Surrogate-model predictions

Task: estimate the ML-estimated r²SCAN+rVV10 result for LaInO3(100) covered by Pt(111) (remark: this method failed a lab check: a work of adhesion's change between two substrates).
Answer: work of separation 1.8 J/m²

Q: What does ML-estimated r²SCAN+rVV10 give for Fm-3m YP(100) on P-4m2 AlInAs2(001) [zincblende (100)] (remark: this method failed a lab check: work of separation)?
A: The work of separation is 1.2 J/m².

Task: estimate the ML-estimated r²SCAN+rVV10 result for InTe(100)/MoP(10-11).
Answer: work of separation 1.6 J/m²

Task: estimate the ML-estimated r²SCAN+rVV10 result for Fe(100)/Ag2O3(010) (remark: this method failed a lab check: work of separation).
Answer: work of separation 6 J/m²

Q: What does ML-estimated r²SCAN+rVV10 give for PtSe2(0001)/YH2(111)?
A: The work of separation is 1.7 J/m².

Q: What does ML-estimated r²SCAN+rVV10 give for Im-3m Ta(110) on I-42m Cu2CdSnTe4(101) (remark: this method failed a lab check: work of separation)?
A: The work of separation is 2.6 J/m².

Task: estimate the ML-estimated r²SCAN+rVV10 result for Gd2BiO2(101)/Zr5Si3(0001).
Answer: work of separation 2.3 J/m²

Task: estimate the ML-estimated r²SCAN+rVV10 result for TiO(20-1)/GaSb(100) (remark: this method failed a lab check: work of separation).
Answer: work of separation 1.5 J/m²

Q: What does ML-estimated r²SCAN+rVV10 give for Gd3BiO3(001)/MgBr2(0001)?
A: The work of separation is 0.4 J/m².

Task: estimate the ML-estimated r²SCAN+rVV10 result for ZnSnF6(01-12)/MgPdF6(0001).
Answer: work of separation 0.1 J/m²

Task: estimate the ML-estimated r²SCAN+rVV10 result for VN(110) covered by Tl(0001) (remark: this method has passed no lab check, and failed one on pairs that react).
Answer: work of separation 1.4 J/m²

Task: estimate the ML-estimated r²SCAN+rVV10 result for Fd-3m LuRh2(110) on F-43m GaSb(110) (remark: this method failed a lab check: work of separation).
Answer: work of separation 2.6 J/m²

Task: estimate the ML-estimated r²SCAN+rVV10 result for Re(0001) on ZrO2(100) (polar orthorhombic hafnia structure) (remark: this method failed a lab check: a work of adhesion's change between two substrates).
Answer: work of separation 1.8 J/m²

Q: What does ML-estimated r²SCAN+rVV10 give for Ti2InN(0001)/CaCl2(100) (remark: this method failed a lab check: work of separation)?
A: The work of separation is 1.1 J/m².

Task: estimate the ML-estimated r²SCAN+rVV10 result for Ta2C(01-11)/PdHg(110).
Answer: work of separation 2.5 J/m²

Q: What does ML-estimated r²SCAN+rVV10 give for TaNi2(001)/TiSi2(021) (Cmcm)?
A: The work of separation is 4.2 J/m².

Task: estimate the ML-estimated r²SCAN+rVV10 result for NbRh3(110)/SrTiO3(110) (remark: this method failed a lab check: work of separation).
Answer: work of separation 2.2 J/m²

Q: What does ML-estimated r²SCAN+rVV10 give for Pt(001) on NbB(010) (CrB structure) (remark: this method has passed no lab check, and failed one on pairs that react)?
A: The work of separation is 5.6 J/m².

Task: estimate the ML-estimated r²SCAN+rVV10 result for Al(111)/Pd2Si(0001).
Answer: work of separation 2.8 J/m²

Q: What does ML-estimated r²SCAN+rVV10 give for Sr2Ru3O10(10-1)/CdF2(110) (remark: this method failed a lab check: work of separation)?
A: The work of separation is 1.2 J/m².

Q: What does ML-estimated r²SCAN+rVV10 give for ScPO4(100) covered by Be(0001) (remark: this method failed a lab check: a work of adhesion's change between two substrates)?
A: The work of separation is 0.5 J/m².

Task: estimate the ML-estimated r²SCAN+rVV10 result for NbIr3(111)/CoSi2(111).
Answer: work of separation 4.3 J/m²

Q: What does ML-estimated r²SCAN+rVV10 give for Y5Ge3(0001)/YSi(010)?
A: The work of separation is 1.9 J/m².

Q: What does ML-estimated r²SCAN+rVV10 give for Ru(10-10)/Lu(10-11)?
A: The work of separation is 4.6 J/m².

Task: estimate the ML-estimated r²SCAN+rVV10 result for ZrH2(112)/Sr2Ge(001) (remark: this method failed a lab check: work of separation).
Answer: work of separation 1.4 J/m²

Task: estimate the ML-estimated r²SCAN+rVV10 result for cubic ZnS(110)/NaLuS2(0001).
Answer: work of separation 0.3 J/m²

Q: What does ML-estimated r²SCAN+rVV10 give for InBi(001)/rhombohedral Al2O3(11-23) (remark: this method failed a lab check: work of separation)?
A: The work of separation is 0.6 J/m².

Q: What does ML-estimated r²SCAN+rVV10 give for Mo(110)/BaCeO3(001) (remark: this method failed a lab check: work of separation)?
A: The work of separation is 2 J/m².

Task: estimate the ML-estimated r²SCAN+rVV10 result for Gd2BiO2(101)/BaMg2P2(0001) (remark: this method failed a lab check: work of separation).
Answer: work of separation 1 J/m²

Task: estimate the ML-estimated r²SCAN+rVV10 result for Au2O3(010)/RbAgO(110).
Answer: work of separation 1.7 J/m²

Task: estimate the ML-estimated r²SCAN+rVV10 result for Mo2N(100)/YGe(010).
Answer: work of separation 3.1 J/m²

Task: estimate the ML-estimated r²SCAN+rVV10 result for TaTe2(20-1)/YMg(100).
Answer: work of separation 1.8 J/m²